Machine-learning estimates, not calculations

compound & space group & system & theory & remark & result \\
\hline
zinc blende InP & - & S–Ta complex (S(P)–Ta(In)) & surrogate HSE06 hybrid DFT & shallow levels aren't counted & transition level above valence band (+2/+1) 0.55 eV \\
HfSiO4 & I41/amd & C on Hf's site next to Cu on Hf's site & estimated HSE06 hybrid DFT & shallow levels aren't counted & transition level below conduction band (-5/-7) 0.47 eV \\
TiO2 & I41/amd & W migration by the interstitial mechanism, anatase, charge +3 & ML-predicted HSE06 hybrid DFT & - & migration barrier 1.92 eV \\
wurtzite GaN & P63mc & Lu on Ga's site next to interstitial Cr & ML-predicted HSE06 hybrid DFT & - & binding energy (positive if they attract) (Lu_Ga(0) + Cr_i(+1) → Lu_Ga–Cr_i(+1)) 0.28 eV \\
monoclinic HfO2 & P21/c & B on Hf's site next to interstitial F & ML-estimated HSE06 hybrid DFT & - & binding energy (positive if they attract) (B_Hf(-2) + F_i(-1) → B_Hf–F_i(-3)) 0.15 eV \\
α-Al2O3 & R-3c & Ag on Al's site next to Ca on Al's site & surrogate HSE06 hybrid DFT & shallow levels aren't counted & transition level below conduction band (0/-1) 6.94 eV \\
α-quartz SiO2 & P3221 & F on O's site next to interstitial K & ML-HSE06 hybrid DFT & - & binding energy (positive if they attract) (F_O(-1) + K_i(+1) → F_O–K_i(0)) 1.78 eV \\
m-ZrO2 & - & Cu–W complex (Cu(Zr)–W(Zr)) & ML-estimated HSE06 hybrid DFT & shallow levels aren't counted & transition level above valence band (0/-1) 2.74 eV \\
2H-MoS2 & P63/mmc & Ga on Mo's site next to interstitial H & surrogate HSE06 hybrid DFT & - & binding energy (positive if they attract) (between neutral defects) 1.7 eV \\
monoclinic Ga2O3 & - & Ag–Li complex (Ag(Ga)–Li(i)) & ML-predicted HSE06 hybrid DFT & - & binding energy (positive if they attract) (Ag_Ga(0) + Li_i(+1) → Ag_Ga–Li_i(+1)) 0.44 eV \\
rock salt MgO & - & Be–vacancy complex (Be(Mg)–V(Mg)) & estimated HSE06 hybrid DFT & shallow levels aren't counted & transition level above valence band (+1/0) 0.49 eV \\
zinc blende SiGe & - & Sb–Sc complex (Sb(Si)–Sc(Ge)), compositionally ordered alloy & ML-estimated HSE06 hybrid DFT & - & binding energy (positive if they attract) (Fermi level at the valence band's top) 0.64 eV \\
monoclinic ZrHfO4 & Pc, No. 7 & Te–vacancy complex (Te(O)–V(Hf)), compositionally ordered alloy & surrogate HSE06 hybrid DFT & - & binding energy (positive if they attract) (between neutral defects) 6.49 eV \\
GaSb-I & - & Cl–Li complex (Cl(i)–Li(i)) & surrogate HSE06 hybrid DFT & - & binding energy (positive if they attract) (Fermi level at the conduction band's bottom) 0.5 eV \\
cubic Sc2O3 & - & Y–vacancy complex (Y(Sc)–V(O)) & surrogate HSE06 hybrid DFT & shallow levels aren't counted & transition level above valence band (0/-1) 5.33 eV \\
ceria (CeO2) & - & Ga–vacancy complex (Ga(Ce)–V(Ce)) & ML-predicted HSE06 hybrid DFT & shallow levels aren't counted & transition level above valence band (-1/-2) 1.46 eV \\
cubic ZnSe & - & Zr–Fe complex (Zr(Zn)–Fe(i)) & surrogate HSE06 hybrid DFT & - & binding energy (positive if they attract) (Zr_Zn(0) + Fe_i(0) → Zr_Zn–Fe_i(0)) 0.44 eV \\
cubic Al & Fm-3m, No. 225 & Al-vacancy-assisted migration of Al-site H, fcc & estimated r2SCAN meta-GGA & - & migration barrier 0.75 eV \\
cubic BN & - & C–Ge complex (C(B)–Ge(B)) & ML-predicted HSE06 hybrid DFT & - & binding energy (positive if they attract) (Fermi level at the conduction band's bottom) 1.23 eV \\
NiSi & Pnma & F migration by the vacancy mechanism, orthorhombic, on Si's site, paired with a vacancy of Si & surrogate r2SCAN meta-GGA & - & migration barrier 1.48 eV \\
3C-SiC & F-43m, No. 216 & O–Se complex (O(Si)–Se(Si)) & ML-HSE06 hybrid DFT & shallow levels aren't counted & transition level above valence band (+1/0) 2.02 eV \\
2H-WSe2 & - & Ca–S complex (Ca(W)–S(Se)) & surrogate HSE06 hybrid DFT & - & binding energy (positive if they attract) (Ca_W(-3) + S_Se(0) → Ca_W–S_Se(-3)) 0.23 eV \\
rutile SnO2 & P4_2/mnm, No. 136 & W–H complex (W(Sn)–H(i)) & ML-predicted HSE06 hybrid DFT & - & binding energy (positive if they attract) (W_Sn(+2) + H_i(+1) → W_Sn–H_i(+3)) -0.57 eV \\
cubic CaF2 & Fm-3m, No. 225 & As–Cl complex (As(F)–Cl(i)) & estimated HSE06 hybrid DFT & - & binding energy (positive if they attract) (As_F(+3) + Cl_i(0) → As_F–Cl_i(+3)) 2.28 eV \\
zincite (ZnO) & - & In–Cr complex (In(Zn)–Cr(i)) & ML-estimated HSE06 hybrid DFT & shallow levels aren't counted & transition level above valence band (+4/+3) 0.09 eV \\
cubic Ge & Fd-3m, No. 227 & Ge-vacancy-assisted migration of Ge-site Hf, diamond-cubic, q = -1 & ML-predicted r2SCAN meta-GGA & - & migration barrier 1.69 eV \\
ZB GaAs & - & Zn–Na complex (Zn(Ga)–Na(i)) & surrogate HSE06 hybrid DFT & - & binding energy (positive if they attract) (Fermi level at the conduction band's bottom) 0.4 eV \\
cuprite Cu2O & - & Na–F complex (Na(Cu)–F(i)) & surrogate HSE06 hybrid DFT & shallow levels aren't counted & transition level above valence band (+1/0) 0.12 eV \\
β-Si3N4 & P6_3/m, No. 176 & P–Sr complex (P(Si)–Sr(Si)) & ML-predicted HSE06 hybrid DFT & shallow levels aren't counted & transition level above valence band (+2/+1) 0.14 eV \\
zinc blende CdTe & F-43m, No. 216 & Ag–Be complex (Ag(Cd)–Be(Cd)) & ML-estimated HSE06 hybrid DFT & - & binding energy (positive if they attract) (between neutral defects) 0.09 eV \\
bixbyite In2O3 & - & Ca–Cl complex (Ca(In)–Cl(O)) & ML-predicted HSE06 hybrid DFT & - & binding energy (positive if they attract) (between neutral defects) 2.59 eV \\
hexagonal AlN & P6_3mc, No. 186 & Mo hopping between interstitial positions, wurtzite, q = +3 & ML-estimated r2SCAN meta-GGA & - & migration barrier 2.18 eV \\